Machine-learning estimates for real and hypothetical materials (not simulated directly)

We ran ML-HSE06+SOC on a GaP/AlAs<sub>0.625</sub>P<sub>0.375</sub> heterostructure, strained to GaAs (001) (remark: this method failed a lab check) and found that its hole barrier from GaP into AlAs<sub>0.625</sub>P<sub>0.375</sub> is 0.4 eV.

We ran ML-HSE06+SOC on Al0.625Ga0.375N/In0.0625Al0.0625Ga0.875N on AlN(0001) (remark: this method failed a lab check) and found that its hole barrier from Al<sub>0.625</sub>Ga<sub>0.375</sub>N into In<sub>0.0625</sub>Al<sub>0.0625</sub>Ga<sub>0.875</sub>N is -0.7 eV.

We ran ML-HSE06+SOC on Al0.8125Ga0.1875N/In0.25Al0.75N on GaN(10−10) (remark: this method failed a lab check) and found that its hole barrier from Al<sub>0.8125</sub>Ga<sub>0.1875</sub>N into In<sub>0.25</sub>Al<sub>0.75</sub>N is -0.3 eV.

We ran ML-HSE06+SOC on an AlAs<sub>0.125</sub>Sb<sub>0.875</sub>/Al<sub>0.8125</sub>Ga<sub>0.1875</sub>Sb heterostructure, strained to GaSb (001) (remark: this method failed a lab check) and found that its hole barrier from AlAs<sub>0.125</sub>Sb<sub>0.875</sub> into Al<sub>0.8125</sub>Ga<sub>0.1875</sub>Sb is -0.2 eV.

We ran ML-HSE06+SOC on an In<sub>0.1875</sub>Ga<sub>0.8125</sub>As<sub>0.8125</sub>Sb<sub>0.1875</sub>/In<sub>0.4375</sub>Al<sub>0.5625</sub>As<sub>0.375</sub>P<sub>0.625</sub> heterostructure, strained to GaAs (001) (remark: this method failed a lab check) and found that its hole barrier from In<sub>0.1875</sub>Ga<sub>0.8125</sub>As<sub>0.8125</sub>Sb<sub>0.1875</sub> into In<sub>0.4375</sub>Al<sub>0.5625</sub>As<sub>0.375</sub>P<sub>0.625</sub> is 0.9 eV.

When an Al<sub>0.125</sub>Ga<sub>0.875</sub>Sb/Al<sub>0.6875</sub>Ga<sub>0.3125</sub>Sb heterostructure, strained to In<sub>0.125</sub>Al<sub>0.875</sub>Sb (001) is calculated with ML-HSE06+SOC (remark: this method failed a lab check), the hole barrier from Al<sub>0.125</sub>Ga<sub>0.875</sub>Sb into Al<sub>0.6875</sub>Ga<sub>0.3125</sub>Sb is 0.3 eV.

We ran ML-HSE06+SOC on an Al<sub>0.3125</sub>Ga<sub>0.6875</sub>As<sub>0.8125</sub>P<sub>0.1875</sub>/In<sub>0.4375</sub>Ga<sub>0.5625</sub>As heterostructure, strained to In<sub>0.125</sub>Ga<sub>0.875</sub>As (001) (remark: this method failed a lab check) and found that its hole barrier from Al<sub>0.3125</sub>Ga<sub>0.6875</sub>As<sub>0.8125</sub>P<sub>0.1875</sub> into In<sub>0.4375</sub>Ga<sub>0.5625</sub>As is -0.3 eV.

We ran ML-HSE06+SOC on an In<sub>0.3125</sub>Ga<sub>0.6875</sub>As/GaAs<sub>0.8125</sub>Sb<sub>0.1875</sub> heterostructure, strained to In<sub>0.125</sub>Al<sub>0.25</sub>Ga<sub>0.625</sub>As (110) (remark: this method failed a lab check) and found that its hole barrier from In<sub>0.3125</sub>Ga<sub>0.6875</sub>As into GaAs<sub>0.8125</sub>Sb<sub>0.1875</sub> is -0.1 eV.

When an AlP<sub>0.375</sub>Sb<sub>0.625</sub>/In<sub>0.3125</sub>Al<sub>0.6875</sub>As heterostructure, strained to In<sub>0.375</sub>Al<sub>0.625</sub>As (001) is calculated with ML-HSE06+SOC (remark: this method failed a lab check), the hole barrier from AlP<sub>0.375</sub>Sb<sub>0.625</sub> into In<sub>0.3125</sub>Al<sub>0.6875</sub>As is 0.5 eV.

We ran ML-HSE06+SOC on an Al<sub>0.0625</sub>Ga<sub>0.9375</sub>Sb/In<sub>0.25</sub>Al<sub>0.5625</sub>Ga<sub>0.1875</sub>As<sub>0.25</sub>Sb<sub>0.75</sub> heterostructure, strained to In<sub>0.81</sub>Al<sub>0.19</sub>As (001) (remark: this method failed a lab check) and found that its hole barrier from Al<sub>0.0625</sub>Ga<sub>0.9375</sub>Sb into In<sub>0.25</sub>Al<sub>0.5625</sub>Ga<sub>0.1875</sub>As<sub>0.25</sub>Sb<sub>0.75</sub> is 0.3 eV.

We ran ML-HSE06+SOC on a GaN/In<sub>0.375</sub>Ga<sub>0.625</sub>N heterostructure, strained to GaN (10−10) (remark: this method failed a lab check) and found that its hole barrier from GaN into In<sub>0.375</sub>Ga<sub>0.625</sub>N is -0.4 eV.

We ran ML-HSE06+SOC on an Al<sub>0.625</sub>Ga<sub>0.375</sub>P/Ge heterostructure, strained to InP (001) (remark: this method failed a lab check) and found that its hole barrier from Al<sub>0.625</sub>Ga<sub>0.375</sub>P into Ge is -1.1 eV.

When an Al<sub>0.6875</sub>Ga<sub>0.3125</sub>As/CdTe<sub>0.125</sub>Se<sub>0.875</sub> heterostructure, strained to GaAs (001) is calculated with ML-HSE06+SOC (remark: this method failed a lab check), the hole barrier from Al<sub>0.6875</sub>Ga<sub>0.3125</sub>As into CdTe<sub>0.125</sub>Se<sub>0.875</sub> is 0.1 eV.

When a ZnO/In<sub>0.25</sub>Al<sub>0.75</sub>N heterostructure, strained to GaN (0001) is calculated with ML-HSE06+SOC (remark: this method failed a lab check), the hole barrier from ZnO into In<sub>0.25</sub>Al<sub>0.75</sub>N is 0.3 eV.

We ran ML-HSE06+SOC on an In<sub>0.25</sub>Al<sub>0.75</sub>P/Ga<sub>0.4375</sub>Al<sub>0.5625</sub>P heterostructure, strained to GaAs (001) (remark: this method failed a lab check) and found that its hole barrier from In<sub>0.25</sub>Al<sub>0.75</sub>P into Ga<sub>0.4375</sub>Al<sub>0.5625</sub>P is -0.2 eV.

We ran ML-HSE06+SOC on GaAs0.9375P0.0625/Ge0.90625Sn0.09375 on Si0.625Ge0.375(001) (remark: this method failed a lab check) and found that its hole barrier from GaAs<sub>0.9375</sub>P<sub>0.0625</sub> into Ge<sub>0.90625</sub>Sn<sub>0.09375</sub> is -0.8 eV.

When In0.0625Ga0.9375As/Al0.125Ga0.875As on AlP(001) is calculated with ML-HSE06+SOC (remark: this method failed a lab check), the hole barrier from In<sub>0.0625</sub>Ga<sub>0.9375</sub>As into Al<sub>0.125</sub>Ga<sub>0.875</sub>As is 0.1 eV.

When Al0.375Ga0.625As0.4375Sb0.5625/InAs0.9375P0.0625 on InAs(110) is calculated with ML-HSE06+SOC (remark: this method failed a lab check), the hole barrier from Al<sub>0.375</sub>Ga<sub>0.625</sub>As<sub>0.4375</sub>Sb<sub>0.5625</sub> into InAs<sub>0.9375</sub>P<sub>0.0625</sub> is 0.3 eV.

When an In<sub>0.125</sub>Al<sub>0.875</sub>As<sub>0.25</sub>Sb<sub>0.75</sub>/In<sub>0.1875</sub>Al<sub>0.0625</sub>Ga<sub>0.75</sub>As<sub>0.375</sub>Sb<sub>0.625</sub> heterostructure, strained to InAs (001) is calculated with ML-HSE06+SOC (remark: this method failed a lab check), the hole barrier from In<sub>0.125</sub>Al<sub>0.875</sub>As<sub>0.25</sub>Sb<sub>0.75</sub> into In<sub>0.1875</sub>Al<sub>0.0625</sub>Ga<sub>0.75</sub>As<sub>0.375</sub>Sb<sub>0.625</sub> is -0.3 eV.

When AlAs0.5P0.5/In0.0625Al0.875Ga0.0625As on GaAs(001) is calculated with ML-HSE06+SOC (remark: this method failed a lab check), the hole barrier from AlAs<sub>0.5</sub>P<sub>0.5</sub> into In<sub>0.0625</sub>Al<sub>0.875</sub>Ga<sub>0.0625</sub>As is -0.3 eV.

When an AlSb/In<sub>0.25</sub>Al<sub>0.75</sub>As<sub>0.625</sub>Sb<sub>0.375</sub> heterostructure, strained to InP (110) is calculated with ML-HSE06+SOC (remark: this method failed a lab check), the hole barrier from AlSb into In<sub>0.25</sub>Al<sub>0.75</sub>As<sub>0.625</sub>Sb<sub>0.375</sub> is 0.4 eV.

We ran ML-HSE06+SOC on an In<sub>0.875</sub>Ga<sub>0.125</sub>As/InAs<sub>0.3125</sub>P<sub>0.6875</sub> heterostructure, strained to InP (001) (remark: this method failed a lab check) and found that its hole barrier from In<sub>0.875</sub>Ga<sub>0.125</sub>As into InAs<sub>0.3125</sub>P<sub>0.6875</sub> is 0.3 eV.

We ran ML-HSE06+SOC on CdTe/CdSe0.3125Te0.6875 on Hg0.125Cd0.875Te(001) (remark: this method failed a lab check) and found that its hole barrier from CdTe into CdSe<sub>0.3125</sub>Te<sub>0.6875</sub> is 0.1 eV.

When an In<sub>0.75</sub>Ga<sub>0.25</sub>As/Al<sub>0.25</sub>Ga<sub>0.75</sub>P<sub>0.25</sub>Sb<sub>0.75</sub> heterostructure, strained to GaSb (001) is calculated with ML-HSE06+SOC (remark: this method failed a lab check), the hole barrier from In<sub>0.75</sub>Ga<sub>0.25</sub>As into Al<sub>0.25</sub>Ga<sub>0.75</sub>P<sub>0.25</sub>Sb<sub>0.75</sub> is -0.3 eV.